Values estimated by a neural network for materials that may not exist (not first-principles results)

Task: estimate the ML-r²SCAN result for the Nb_Pd–Pd_Nb double antisite in tetragonal Nb7PPd25 (#139) (charge: 0).
Answer: energy to exchange two nearby atoms 1.18 eV